Estimated by a model fitted to DFT

YMg(100) [Pm-3m]/MoC(11-20) [P-6m2]; estimated r2SCAN+rVV10; work per unit area to separate the interface into two free surfaces 3.3 J m⁻²
Pd3Sn(100) [Pm-3m]/Ga(111) [Cmce]; estimated r2SCAN+rVV10; work per unit area to separate the interface into two free surfaces 3.6 J m⁻²
NiAl(110) [Pm-3m]/B6P(0001) [R-3m]; estimated r2SCAN+rVV10 (remark: this method failed a lab check: work of separation); work per unit area to separate the interface into two free surfaces 3.3 J m⁻²
F-43m AlAs(111)B on Fd-3m Si(111); estimated r2SCAN+rVV10; work per unit area to separate the interface into two free surfaces 2.1 J m⁻²
Ba2Nb5O9(001) [P4/mmm]/MgGeAs2(110) [I-42d]; estimated r2SCAN+rVV10 (remark: this method failed a lab check: work of separation); work per unit area to separate the interface into two free surfaces 1.1 J m⁻²
Os(0001)/TaB(111) stack; estimated r2SCAN+rVV10 (remark: this method has passed no lab check, and failed one on pairs that react); reversible work per unit area to separate the interface into two free surfaces 5.4 J m⁻²
SrMg(111) [Pm-3m]/SrF2(110) [Fm-3m]; estimated r2SCAN+rVV10 (remark: this method failed a lab check: work of separation); work per unit area to separate the interface into two free surfaces 0.6 J m⁻²
Nb(110) [Im-3m]/MoSe2(0001) [P63/mmc]; estimated r2SCAN+rVV10 (remark: this method failed a lab check: work of separation); work per unit area to separate the interface into two free surfaces 1.5 J m⁻²
Sb2Te3(0001) [R-3m]/Li2CeN2(0001) [P-3m1]; estimated r2SCAN+rVV10; work per unit area to separate the interface into two free surfaces 0.5 J m⁻²
Pm-3m LuPd(100) on I4/mmm La2BiO2(101); estimated r2SCAN+rVV10; work per unit area to separate the interface into two free surfaces 2.2 J m⁻²
Pd3B(010) [Pnma]/ScNi2(111) [Fd-3m]; estimated r2SCAN+rVV10; work per unit area to separate the interface into two free surfaces 3.7 J m⁻²
Ga(111) [Cmce]/Zn(0001) [P63/mmc]; estimated r2SCAN+rVV10; work per unit area to separate the interface into two free surfaces 1.2 J m⁻²